Task: estimate the ML-r2SCAN and r2SCAN+rVV10 result for Au2S3 [I-4].
Answer: static dielectric constant ε_0 10